1. PbAg2SrF10 (P-4m2): ML-DFT-r2SCAN mh 5.4 m_0
2. B8H12N2O4S2Li (P21): ML-r2SCAN+rVV10 mh 11.5 m_0
3. Cu2CoMgP4O14 (C2): ML-DFT-r2SCAN mh 12.2 m_0
4. Cs4MgBi2 (Pbca): ML-DFT-r2SCAN mh 3.10 m_0